Estimates for ideal, clean interfaces

Task: estimate the surrogate r2SCAN+rVV10 result for LaS(100) (Fm-3m) deposited on HoAs(100) (Fm-3m).
Answer: work of separation W_sep 1.57 J/m^2

Q: What does surrogate r2SCAN+rVV10 give for P21/m ZrTe3(001) on Cmce BaB2Se6(001) (remark: this method failed a lab check: work of separation)?
A: The work of separation W_sep is 0.27 J/m^2.

Task: estimate the surrogate r2SCAN+rVV10 result for Ta2AlC(0001) (P63/mmc) deposited on LuPd(100) (Pm-3m).
Answer: work of separation W_sep 3.84 J/m^2

Task: estimate the surrogate r2SCAN+rVV10 result for CaPtF6(01-12) (R-3) deposited on Li2PdO2(011) (Immm).
Answer: work of separation W_sep 0.81 J/m^2

Q: What does surrogate r2SCAN+rVV10 give for B-terminated aluminium diboride-structured TaB2(0001) with a Pt(111) overlayer (remark: this method has passed no lab check, and failed one on pairs that react)?
A: The work of separation W_sep is 3.69 J/m^2.

Q: What does surrogate r2SCAN+rVV10 give for YRh2(111) (Fd-3m) deposited on SrMg2As2(0001) (P-3m1) (remark: this method failed a lab check: work of separation)?
A: The work of separation W_sep is 2.08 J/m^2.

Task: estimate the surrogate r2SCAN+rVV10 result for antifluorite-structured Li2O(110) with an Al3Sc(111) overlayer (remark: this method failed a lab check: a work of adhesion's change between two substrates).
Answer: work of separation W_sep 1.33 J/m^2

Task: estimate the surrogate r2SCAN+rVV10 result for Pd(100) (Fm-3m) deposited on Re(0001) (P63/mmc).
Answer: work of separation W_sep 4.81 J/m^2

Q: What does surrogate r2SCAN+rVV10 give for Fd-3m LaRh2(110) on R-3c LaCuO3(11-20)?
A: The work of separation W_sep is 4.06 J/m^2.

Task: estimate the surrogate r2SCAN+rVV10 result for TiSi2(111) (Fddd) deposited on NdRhO3(001) (Pnma) (remark: this method failed a lab check: work of separation).
Answer: work of separation W_sep 2.86 J/m^2

Task: estimate the surrogate r2SCAN+rVV10 result for Ti6O(0001) (P-31c) deposited on YbHg(100) (Pm-3m).
Answer: work of separation W_sep 2.91 J/m^2

Q: What does surrogate r2SCAN+rVV10 give for Na2S(111) (Fm-3m) deposited on ZnSe(111)A (F-43m)?
A: The work of separation W_sep is 0.58 J/m^2.

Q: What does surrogate r2SCAN+rVV10 give for Sr-terminated orthorhombic perovskite-structured SrSnO3(010) with a Cu(001) overlayer (remark: this method failed a lab check: a work of adhesion's change between two substrates)?
A: The work of separation W_sep is 1.08 J/m^2.

Q: What does surrogate r2SCAN+rVV10 give for LiPd(10-10) (P-6m2) deposited on GaAs(110) (F-43m) (remark: this method failed a lab check: work of separation)?
A: The work of separation W_sep is 1.94 J/m^2.

Q: What does surrogate r2SCAN+rVV10 give for In(110) (I4/mmm) deposited on TmIn3(111) (Pm-3m)?
A: The work of separation W_sep is 1.27 J/m^2.

Task: estimate the surrogate r2SCAN+rVV10 result for TiSi2(001) (Fddd) deposited on TiAlN2(001) (P4/mmm) [rock salt (100)].
Answer: work of separation W_sep 2.53 J/m^2